Machine-learning estimates, not calculations

Formula; Functional; Work of separation (WoS) [J/m²]
rhombohedral Ti5Al2C3(0001) deposited on tetragonal TiGa3(001); ML-predicted r²SCAN+rVV10; 4.19